| Crystal | Symmetry | System | Method | Remark | Result |
|---|---|---|---|---|---|
| amorphous Zn69Ga31 oxide | - | - | ML-r²SCAN | a learned potential made the glass | εs 12.1 |
| a-Ga₂₈Sb₂₆Se₄₆ | - | - | ML-r²SCAN+D3 | a learned potential made the glass | estimated gap without tail states 1.51 eV |
| a-(In₂O₃)₀.₈₃(La₂O₃)₀.₁₇ | - | - | ML-r²SCAN | a learned potential made the glass | εs 17.5 |
| double perovskite Ba₂InSbO₆ | - | copper atom occupying an indium lattice site, growth conditions giving the lowest defect formation energy | ML-r²SCAN with HSE06 band edges | further charges may be stable | defect formation energy at mid-gap 0.84 eV |
| Re₃Mo on top of HfSiO₄, interfacial oxygen 4.5 nm⁻² | - | - | ML-r²SCAN | a learned potential made the glass; this method failed a lab check | effective gate work function φm,eff 4.75 eV |
| TmTl(100)/WS₂(0001) interface | - | - | ML-r²SCAN+rVV10 with HSE06 band edges | this method failed a lab check; 4f levels left out | electron injection barrier 0.58 eV |
| Ba₃PaF₁₀ | Cmcm | - | ML-DD-r²SCANH with spin-orbit coupling | - | estimated electronic band gap 5.49 eV |
| β-Ga2O3/β-Al0.25In0.5Ga1.25O3 on β-Al0.5Ga1.5O3(010) | - | - | an ML model of a dielectric-dependent hybrid with spin–orbit coupling | this method failed a lab check | CBO (β-Al₀.₂₅In₀.₅Ga₁.₂₅O₃ − β-Ga₂O₃) -0.36 eV |
| ZnBr₂ | P3̄m1 | - | ML-r²SCAN and r²SCAN+rVV10 | - | total (electronic + ionic) dielectric constant 9.0 |
| Fe₂MnO₆ | P4₂/mnm | - | ML-r²SCAN+U | - | enthalpy of formation -1.50 eV atom⁻¹ |
| ordered La₃In₀.₇₅Ga₀.₂₅ | P4/mmm | - | ML-r²SCAN | - | Drude plasma frequency 3.08 eV |
| Ca₃Si₁₅P₁₄(110) slab | I2₁3 | - | ML-r²SCAN | - | surface formation energy 0.87 J m-2 |